crystal; space group; functional; hole mass (along c) [m_e]
KMnO4; No. 62; ML-r²SCAN; 12.3
LaIn2GaF6; No. 146; ML-r²SCAN+rVV10; 2.69
Y3O2F5; No. 62; ML-r²SCAN; 5.4
BaAlF5; C2/c; ML-r²SCAN; 7.2